Estimated by a model fitted to DFT

According to surrogate r2SCAN+rVV10, ZrSi2(010) on a Ta(110) substrate has a work of separation of 4.96 J/m².
According to surrogate r2SCAN+rVV10, TaN(10-11) [P-6m2] on a cubic La2O3(110) substrate (remark: this method failed a lab check: work of separation) has a work of separation of 2.8 J/m².
At the surrogate r2SCAN+rVV10 level, Sc(0001) on HfSiO4(101) (zircon structure) (remark: this method failed a lab check: a work of adhesion's change between two substrates) shows a work of separation of 2.04 J/m².
According to surrogate r2SCAN+rVV10, ErSb(100) on an AgGaSe2(101) substrate (remark: this method failed a lab check: work of separation) has a work of separation of 0.77 J/m².
According to surrogate r2SCAN+rVV10, P63/mmc NbSe2(0001) on P-31c Ti6O(0001) has a work of separation of 3.09 J/m².
At the surrogate r2SCAN+rVV10 level, hexagonal MoS2(0001) on a KSmS2(0001) substrate shows a work of separation of 0.24 J/m².
At the surrogate r2SCAN+rVV10 level, Cu(100) on a NdOBr(001) substrate (remark: this method failed a lab check: work of separation) shows a work of separation of 0.42 J/m².
According to surrogate r2SCAN+rVV10, Ti5Si3(10-10) on a NiTe2(0001) substrate has a work of separation of 2.46 J/m².
According to surrogate r2SCAN+rVV10, Immm Ti3B4(001) on I41/amd LuPO4(100) (remark: this method failed a lab check: work of separation) has a work of separation of 1.22 J/m².
At the surrogate r2SCAN+rVV10 level, TaC(100) on an YOF(0001) substrate (remark: this method failed a lab check: work of separation) shows a work of separation of 0.81 J/m².
At the surrogate r2SCAN+rVV10 level, HoRh(110) on a CrB4(100) substrate shows a work of separation of 4.29 J/m².
According to surrogate r2SCAN+rVV10, MoSi2(110) on an Al(100) substrate has a work of separation of 2.74 J/m².
According to surrogate r2SCAN+rVV10, LaNi2(100) on a Ba2HfS4(001) substrate (remark: this method failed a lab check: work of separation) has a work of separation of 1.35 J/m².
According to surrogate r2SCAN+rVV10, ScBO3(10-14) on a trigonal SiO2(10-10) substrate has a work of separation of 2.71 J/m².
According to surrogate r2SCAN+rVV10, TlCl(110) on a PtO2(010) substrate has a work of separation of 1.12 J/m².
According to surrogate r2SCAN+rVV10, Pm-3m FeNi3(100) on P42/mnm RuIn3(101) (remark: this method failed a lab check: work of separation) has a work of separation of 3.01 J/m².